ML-r2SCAN predicts that Sr3Ta6Si4O26 (No. 189) (temp. 300 K) has a heat capacity weighted anharmonic linewidth percent of frequency of 5.7. ML-r2SCAN+rVV10 predicts that ZnGaPS (No. 31) (temp. 300 K) has a heat capacity weighted anharmonic linewidth percent of frequency of 0.8. ML-r2SCAN predicts that BaC4S4 (No. 140) (temp. 300 K) has a heat capacity weighted anharmonic linewidth percent of frequency of 3.2. ML-r2SCAN predicts that SrRuVO6 (No. 143) (temp. 300 K) has a heat capacity weighted anharmonic linewidth percent of frequency of 2.6. ML-r2SCAN predicts that InF3 (P4/nmm) (at 300 K) has a heat capacity weighted anharmonic linewidth percent of frequency of 6.2. ML-r2SCAN+rVV10 predicts that Ba5P2Se2 (Ima2) (at 300 K) has a heat capacity weighted anharmonic linewidth percent of frequency of 3.3. ML-r2SCAN gives RbSm3F10 (No. 225) (temp. 300 K) a heat capacity weighted anharmonic linewidth percent of frequency of 3.5. ML-r2SCAN+U gives Cu2CoAlO4 (No. 164) (temp. 300 K) a heat capacity weighted anharmonic linewidth percent of frequency of 0.6. ML-r2SCAN gives BaY2Ge3O10 (No. 11) (temp. 300 K) a heat capacity weighted anharmonic linewidth percent of frequency of 2.0. ML-r2SCAN predicts that trirutile Li2TiF6 (temp. 300 K) has a heat capacity weighted anharmonic linewidth percent of frequency of 6.1. ML-r2SCAN gives RuZnTa2O7 (No. 2) (temp. 300 K) a heat capacity weighted anharmonic linewidth percent of frequency of 2.7. ML-r2SCAN predicts that Ca2TlVO6 (No. 36) (temp. 300 K) has a heat capacity weighted anharmonic linewidth percent of frequency of 3.9. ML-r2SCAN+rVV10 predicts that Cs7Sn4SbAs6 (No. 121) (temp. 300 K) has a heat capacity weighted anharmonic linewidth percent of frequency of 4.6. ML-r2SCAN predicts that SrLa2O3S (No. 160) (temp. 300 K) has a heat capacity weighted anharmonic linewidth percent of frequency of 2.1. ML-r2SCAN predicts that CdAu2F8 (No. 124) (temp. 300 K) has a heat capacity weighted anharmonic linewidth percent of frequency of 4.4. ML-r2SCAN gives In2Ga3O5F5 (No. 148) (temp. 300 K) a heat capacity weighted anharmonic linewidth percent of frequency of 2.8. ML-r2SCAN+rVV10 gives RbAgSiTe3 (No. 12) (temp. 300 K) a heat capacity weighted anharmonic linewidth percent of frequency of 7.0. ML-r2SCAN+rVV10 gives LiCuZnSnTe4 (I-4) (at 300 K) a heat capacity weighted anharmonic linewidth percent of frequency of 1.3. ML-r2SCAN+rVV10 predicts that CdIn4Sb4S (No. 25) (temp. 300 K) has a heat capacity weighted anharmonic linewidth percent of frequency of 1.5. ML-r2SCAN gives NaCl3 (No. 223) (temp. 300 K) a heat capacity weighted anharmonic linewidth percent of frequency of 7.9. ML-r2SCAN+U gives KCoO2 (I-42d) (at 300 K) a heat capacity weighted anharmonic linewidth percent of frequency of 3.7. ML-r2SCAN+rVV10 predicts that Rb3ScBr6 (P-31c) (at 300 K) has a heat capacity weighted anharmonic linewidth percent of frequency of 7.1. ML-r2SCAN+U predicts that Mg2Mn3O8 (No. 186) (temp. 300 K) has a heat capacity weighted anharmonic linewidth percent of frequency of 0.8. ML-r2SCAN gives pyrochlore Nd2Ru2O7 (temp. 300 K) a heat capacity weighted anharmonic linewidth percent of frequency of 2.7. ML-r2SCAN predicts that Li6Mg7HfP8 (No. 216) (temp. 300 K) has a heat capacity weighted anharmonic linewidth percent of frequency of 2.1. ML-r2SCAN gives Gd2ScSbO7 (Imma) (at 300 K) a heat capacity weighted anharmonic linewidth percent of frequency of 4.9. ML-r2SCAN+rVV10 predicts that CaZnCl4 (No. 60) (temp. 300 K) has a heat capacity weighted anharmonic linewidth percent of frequency of 4.5. ML-r2SCAN predicts that CdZn4Se4O (No. 44) (temp. 300 K) has a heat capacity weighted anharmonic linewidth percent of frequency of 1.6. ML-r2SCAN+U gives InMoO4 (C2/m) (at 300 K) a heat capacity weighted anharmonic linewidth percent of frequency of 2.1. ML-r2SCAN predicts that AgPd2S4 (No. 10) (temp. 300 K) has a heat capacity weighted anharmonic linewidth percent of frequency of 2.2. ML-r2SCAN+U predicts that Zn14NiCoO16 (No. 47) (temp. 300 K) has a heat capacity weighted anharmonic linewidth percent of frequency of 3.2. ML-r2SCAN+U predicts that Cu2V(PO4)3 (No. 15) (temp. 300 K) has a heat capacity weighted anharmonic linewidth percent of frequency of 3.9.